Estimates for ideal, clean interfaces

WS2(0001) covered by La2BiO2(103) | estimated r²SCAN+rVV10 (remark: this method failed a lab check: work of separation) | work per unit area to separate the interface into two free surfaces: 0.63 J/m^2